Learned estimates of DFT results

Calculations on monoclinic PaAg2CsO4 in C2/m with ML-r²SCAN shifted to the HSE06 gap yield a ν_d of 19.8.
Calculations on NaClF6 in C2/m with ML-r2SCAN yield a zero-point vibrational energy (ZPVE) of 48.6 meV/atom.
With ML-r²SCAN+rVV10 with HSE06 band edges, we obtain for Se on Hg's site in HgZn3Se4 in P-4m2 (in the growth that favours it most) (remark: further charges may be stable) a formation energy E_f of the defect with charge 0 for a Fermi level at the top of the valence band of 1.39 eV.
Calculations on LiInF4 in P21/c with ML-r²SCAN shifted to the HSE06 gap yield a direct optical absorption coefficient α at λ = 589 nm of 0.0 per μm.
With ML-r²SCAN+U, we obtain for rhombohedral TiPaF6 in R-3m a phonon free energy F_ph(200 K) of 21.2 meV/atom.
Calculations on hexagonal Fe2CuZnO4 in P-6m2 (T = 300 K) with ML-r²SCAN+U yield a median relaxation time of heat-carrying phonons of 21.2 ps.
With ML-r²SCAN+rVV10, we obtain for tetragonal Ni4ScP3 in P4/mmm a zero-point vibrational energy (ZPVE) of 43.4 meV/atom.
Calculations on orthorhombic In2PtCa in Cmcm with ML-r2SCAN yield a mean acoustic wave velocity of 2.18 km/s.
Calculations on cubic Al24In7LaN32 in P-43m with ML-r²SCANh yield a density ρ of 4.52 g/cm3.
With ML-r2SCAN, we obtain for tetragonal Ga9In2Zn in P4/mmm an E_coh (SOC) of 2.42 eV per atom.
Calculations on Hf2N2F7 in Cmmm with ML-r²SCAN+rVV10 yield a largest principal plasma frequency of 2.16 eV.
With ML-r2SCAN, we obtain for orthorhombic Pd2Co3V3 in Pmmm a wavelength of the dip in reflectivity of 514 nm.